| Formula | Method | Remark | W_sep [J/m2] |
|---|---|---|---|
| bilayer Na2Sn(OH)6 | ML-r2SCAN+rVV10 | this method failed a lab check | 0.434 |
| bilayer CrAu2Se4 | ML-r2SCAN+rVV10 | this method failed a lab check | 0.363 |
| bilayer PdO2 | ML-r2SCAN+rVV10 | this method failed a lab check | 0.384 |
| bilayer Ta2PdO6 | ML-r2SCAN+rVV10 | this method failed a lab check | 0.447 |
| bilayer NbClS4 | ML-r2SCAN+rVV10 | this method failed a lab check | 0.258 |
| bilayer RhBr3 | ML-r2SCAN+rVV10 | this method failed a lab check | 0.227 |
| bilayer FeS | ML-r2SCAN+rVV10 | this method failed a lab check | 0.329 |
| bilayer TaPtTe5 | ML-r2SCAN+rVV10 | this method failed a lab check | 0.348 |
| bilayer Td-CrTe2 | ML-r2SCAN+rVV10 | this method failed a lab check | 0.509 |
| bilayer Mg2Fe2S5 | ML-r2SCAN+rVV10 | this method failed a lab check | 0.310 |
| bilayer BiSiSe3 | ML-r2SCAN+rVV10 | this method failed a lab check | 0.258 |
| bilayer HfPS3 | ML-r2SCAN+rVV10 | this method failed a lab check | 0.263 |
| bilayer TaOsSe4 | ML-r2SCAN+rVV10 | this method failed a lab check | 0.356 |
| bilayer Cr2S2O7F2 | ML-r2SCAN+rVV10 | this method failed a lab check | 0.340 |
| bilayer WPdCl5 | ML-r2SCAN+rVV10 | this method failed a lab check | 0.229 |
| bilayer VOBr | ML-r2SCAN+rVV10 | this method failed a lab check | 0.245 |
| bilayer Na2Te(OH)6 | ML-r2SCAN+rVV10 | this method failed a lab check | 0.428 |
| bilayer TiNBr | ML-r2SCAN+rVV10 | this method failed a lab check | 0.245 |
| bilayer HgCl2 | ML-r2SCAN+rVV10 | this method failed a lab check | 0.275 |
| bilayer MoSSi | ML-r2SCAN+rVV10 | this method failed a lab check | 0.415 |
| bilayer ClTeI | ML-r2SCAN+rVV10 | this method failed a lab check | 0.225 |
| bilayer VI2 | ML-r2SCAN+rVV10 | this method failed a lab check | 0.206 |
| bilayer Nb2MgS6 | ML-r2SCAN+rVV10 | this method failed a lab check | 0.303 |
| bilayer SbTe2 | ML-r2SCAN+rVV10 | this method failed a lab check | 0.362 |